Si(PO4)(OH) in No. 15
functional: ML-r²SCAN, without spin-orbit coupling, over all directions
electron band mass: 0.49 m_0